Estimates for ideal, clean interfaces

Task: estimate the ML-estimated r²SCAN+rVV10 result for the W2C(010)/ZnSiO3(110) interface (remark: this method failed a lab check: work of separation).
Answer: separation work 2.19 J m-2

Q: What does ML-estimated r²SCAN+rVV10 give for the TiGe2(010)/cubic C(100) interface (remark: this method failed a lab check: work of separation)?
A: The separation work is 2.78 J m-2.

Q: What does ML-estimated r²SCAN+rVV10 give for Pnma LaYO3(001) on Pn-3m Cu2O(110)?
A: The separation work is 1.76 J m-2.

Q: What does ML-estimated r²SCAN+rVV10 give for the Hf5Al3N(10-10)/CaZrO3(001) interface (remark: this method failed a lab check: work of separation)?
A: The separation work is 1.82 J m-2.